Estimates, from a fitted model

# ML-estimated highest phonon frequency [cm⁻¹]; ML-estimated energy of formation [eV/atom]
AlCs2F15NaY3 595, -4.0
AgCr(SiO3)2 1062, -2.5
NaLa(TeO4)2 788, -1.9
Cr0.48Te0.52 221, -0.37
Ga3BiO6 846, -1.9
CuIr2O5 722, -0.79
B1.94C0.06Mg 787, -0.23
AuSnTe 132, -0.18
CrSeI 284, -0.65
Te7Hg2Cl6 (#58) 251, -0.43
Cl3O11Rb5Zn 948, -1.2
NCl3 (#173) 998, 0.07
LiMn2CrGe2O10 885, -2.1
H9InN3Br3 2762, -0.59
La2Li2Ti3O10 897, -3.3